Predictions of a model fitted to DFT for real and hypothetical materials:

- tetragonal ScFe4Al8 (space group I4/mmm), one iron and one scandium atom with their lattice sites swapped, charge: 0: ML-r2SCAN energy to exchange two nearby atoms 2.66 eV
- tetragonal YIn7 (space group P4/mmm), one indium and one yttrium atom with their lattice sites swapped, charge: 0: ML-r2SCAN energy to exchange two nearby atoms 1.02 eV
- P21/m V2O5(001)/Pm-3m RbAu(110) stack: ML-r2SCAN+rVV10 with HSE06 band edges valence offset (film less substrate) -2.83 eV
- Y5Si3/CdZnTe2(001) metal-semiconductor junction: ML-r2SCAN interface energy -0.76 J/m²